Machine-learning estimates, not calculations

{"formula": "body-centered cubic Ta(111) on tetragonal MnAl(001)", "xc": "estimated r²SCAN+rVV10", "work of interfacial separation [J/m²]": 4.51}
{"formula": "P63/mmc Ti(10-10) on P4/mmm TiAl(101)", "xc": "estimated r²SCAN+rVV10", "work of interfacial separation [J/m²]": 3.9}
{"formula": "MAX-phase Ti2GaN(0001) on monoclinic Pt3Si(110)", "xc": "estimated r²SCAN+rVV10", "work of interfacial separation [J/m²]": 5.34}
{"formula": "P63/mmc Mo2GaC(0001) on I-43m Pd16S7(110)", "xc": "estimated r²SCAN+rVV10", "work of interfacial separation [J/m²]": 3.93}
{"formula": "Pnnm CaCl2(110) on I-42d CuInTe2(110)", "xc": "estimated r²SCAN+rVV10", "work of interfacial separation [J/m²]": 0.24}
{"formula": "PbFCl-type LaSF(001) on trigonal BaMg2Sb2(0001)", "xc": "estimated r²SCAN+rVV10", "work of interfacial separation [J/m²]": 0.75}
{"formula": "monoclinic Pt3Si(10-1) on cubic CoSi2(111)", "xc": "estimated r²SCAN+rVV10", "work of interfacial separation [J/m²]": 3.11}
{"formula": "cubic LaPd3(110) on cubic FeCo(110)", "xc": "estimated r²SCAN+rVV10", "work of interfacial separation [J/m²]": 3.35}
{"formula": "CsCl-type TbMg(111) on monoclinic Nb6C5(021)", "xc": "estimated r²SCAN+rVV10", "work of interfacial separation [J/m²]": 3.06}
{"formula": "cubic YNiBi(110) on cubic LiBr(100)", "xc": "estimated r²SCAN+rVV10", "work of interfacial separation [J/m²]": 0.48}
{"formula": "tetragonal MgF2(100) on tetragonal InGaSb2(112) [zincblende (110)]", "xc": "estimated r²SCAN+rVV10", "work of interfacial separation [J/m²]": 0.36}
{"formula": "orthorhombic HfSi(110) on tetragonal FePd(001)", "xc": "estimated r²SCAN+rVV10", "work of interfacial separation [J/m²]": 4.25}
{"formula": "P63/mmc Mg(10-10) on I4/mcm Ir3Si(101)", "xc": "estimated r²SCAN+rVV10", "work of interfacial separation [J/m²]": 3.46}
{"formula": "trigonal Nd2O2S(0001) on tetragonal AgGaSe2(101)", "xc": "estimated r²SCAN+rVV10", "work of interfacial separation [J/m²]": 0.55}
{"formula": "α-Tl(10-11) on B2 YbIn(110)", "xc": "estimated r²SCAN+rVV10", "work of interfacial separation [J/m²]": 1.26}
{"formula": "orthorhombic FeAl6(111) on hexagonal Pd2Ge(10-10)", "xc": "estimated r²SCAN+rVV10", "work of interfacial separation [J/m²]": 3.11}